Surrogate-model predictions

4H-SiC (P63mc), Cd on Si's site next to Cl on C's site by surrogate HSE => E_b (neutral pair from neutral constituents, positive means attraction) 5.85 eV
monoclinic hafnium dioxide (P21/c, #14), copper-lithium pair (Cu_i–Li_i) by ML-predicted HSE => E_b (neutral pair from neutral constituents, positive means attraction) 1.39 eV